Machine-learning estimates, not calculations

At the ML-predicted r2SCAN+rVV10 level, P-6m2 LiPd(10-10) on Pnnm In4Te3(010) (remark: this method failed a lab check: work of separation) shows an interface separation energy of 1.04 J/m².
At the ML-predicted r2SCAN+rVV10 level, the BN(0001) (layered boron nitride type)/Sn(100) interface (remark: this method failed its lab check) shows a work of interfacial separation per unit area of 0.31 J/m².